# Surrogate-model predictions for real and hypothetical materials (not calculations)

ML-HSE06 predicts that NaMnW2O8 [P-1] has a predicted band gap of 3.01 eV.
ML-HSE06 predicts that GeS2 [R-3m] has a predicted band gap of 1.33 eV.
ML-HSE06 gives CsRbLu2Pb2S8 [R-3c] a predicted band gap of 1.58 eV.
ML-HSE06 predicts that Sc2GeWSe2S5 [Pbcn] has a predicted band gap of 1.25 eV.
ML-HSE06 gives La2RuIr4Si3 [P-4m2] a predicted band gap of 0.00 eV.
ML-HSE06 gives C28H18I4FeF2Te2O2 [C2] a predicted band gap of 2.68 eV.
ML-HSE06 predicts that K2TiTeSe2 [Cmcm] has a predicted band gap of 1.31 eV.
ML-HSE06 predicts that CuCdZnAlTe4 [Pc] has a predicted band gap of 2.09 eV.
ML-HSE06 gives Mo3O4Pd2 [Pmn21] a predicted band gap of 0.00 eV.
ML-DD-RSH-CAM with spin-orbit coupling gives FrHfF5 [Cmce] a predicted band gap of 11.17 eV.
ML-HSE06 predicts that NaFeBiAsSe6 [R3] has a predicted band gap of 1.23 eV.
ML-HSE06 gives Sc4GaS3 [R-3] a predicted band gap of 0.00 eV.